Estimates for ideal, clean interfaces

W(110) (Pm-3n)/RuO2(100) (P42/mnm) / estimated r2SCAN+rVV10 / work of separation: 4.63 J/m^2
Pm-3n Mo3Ga(110) on C2/c Pd5B2(100) / estimated r2SCAN+rVV10 / work of separation: 4.19 J/m^2
Rb2Te(111) (Fm-3m)/CuAlTe2(103) (I-42d) / estimated r2SCAN+rVV10 / work of separation: 0.37 J/m^2
TiC(100) (Fm-3m)/Bi3Se4(0001) (R-3m) / estimated r2SCAN+rVV10 / work of separation: 0.63 J/m^2
Sr-terminated SrVO3(001) covered by Be(0001) / estimated r2SCAN+rVV10 (remark: this method has passed no lab check, and failed one on pairs that react) / work of separation: 1.09 J/m^2
Ni2Si(210) covered by TiAl(101) / estimated r2SCAN+rVV10 (remark: this method has passed no lab check, and failed one on pairs that react) / work of separation: 3.74 J/m^2
Cu3Al(100) (Pmmn)/BN(111)B (F-43m) / estimated r2SCAN+rVV10 (remark: this method failed a lab check: work of separation) / work of separation: 2.02 J/m^2
YGe3(010) (Cmcm)/CaCN2(11-20) (R-3m) / estimated r2SCAN+rVV10 (remark: this method failed a lab check: work of separation) / work of separation: 0.92 J/m^2
BaSiO3(001) (P212121)/Al5C3N(0001) (P63/mmc) / estimated r2SCAN+rVV10 / work of separation: 0.91 J/m^2
ZrH2(112) (I4/mmm)/Pd2B(101) (Pnnm) / estimated r2SCAN+rVV10 / work of separation: 3.09 J/m^2
NiGe(001) (Pnma)/Ca(100) (Fm-3m) / estimated r2SCAN+rVV10 / work of separation: 2.17 J/m^2
Cu(001) on YB-ended YB2(11−21) (aluminium diboride structure) / estimated r2SCAN+rVV10 (remark: this method has passed no lab check, and failed one on pairs that react) / work of separation: 2.82 J/m^2